Approximate values from a learned model for possibly hypothetical materials (not first-principles results).

[ML-r²SCAN+rVV10] amorphous Ti–Nb–La–O (17.1 at.% Ti, 11 at.% Nb, 4.2 at.% La and 67.8 at.% O) (remark: a learned potential made the glass): density = 4.57 g/cm³
[ML-r²SCAN with HSE06 band edges] film of HfN on diamond(100) (remark: this method failed a lab check): electron barrier = 4.56 eV
[ML-r2SCAN] AgCuLuF6 in C2/c: predicted band gap = 0.96 eV
[ML-HSE06 + SOC] In0.125Al0.875As0.3125P0.6875/In0.125Al0.75Ga0.125P heterojunction, coherently strained to (001)-oriented GaAs (remark: this method failed a lab check): electron barrier from the first layer into the second = -0.07 eV
[ML-HSE06] amorphous GaSiTeSe (atomic ratio Ga:Si:Te:Se = 9:10:26:55) (remark: a learned potential made the glass): predicted gap without tail states = 1.72 eV
[ML-HSE06] ordered Ba0.5Sr0.5AgTeF in #99, Li_{Sr} center (remark: further charges may be stable): transition level above valence band (0/-1) = 0.03 eV
[ML-HSE06+D3] Bi16Te3Se9O12 in C2/c: energy of formation = -0.76 eV/atom
[ML-r²SCAN with HSE06 band edges] ThCd3P2Se2 in R3m, Cd on P's site, in the growth that favours it most (remark: further charges may be stable): formation energy with Fermi level in mid gap = 1.74 eV
[ML-RPBE] Mg13Be3Ge2 in #187, (0001) surface: adsorption energy of Cl by RPBE = -1.74 eV
[ML-HSE06 + SOC] In0.3125Ga0.6875As0.1875Sb0.8125/InP0.5625Sb0.4375 on InP(110) (remark: this method failed a lab check): electron barrier from the first layer into the second = -0.16 eV
[ML-HSE06] Mn3Nb2O8 in #88: electronic permittivity = 4.79
[ML-r2SCAN] Hf3Sb on amorphous ZrO2 (remark: a learned potential made the glass): unrelaxed work of separation = 2.89 J/m²
[ML-r²SCAN+rVV10 with HSE06 band edges] P21/m HfS3(001) on P31c Ge3N4(10-10): valence offset (film less substrate) = -0.76 eV
[ML-r²SCAN+rVV10] AgAu5Se3 in #74: energy of formation = 0.02 eV/atom
[ML-r²SCAN with HSE06's shift] amorphous Ta–Ga–Si–O (16.7 at.% Ta, 9 at.% Ga, 6.4 at.% Si and 67.9 at.% O) (remark: a learned potential made the glass; this method failed a lab check): predicted Tauc gap = 4.95 eV
[ML-r²SCAN+rVV10] Cu3P2O8 in P-3m1: bulk modulus = 103 GPa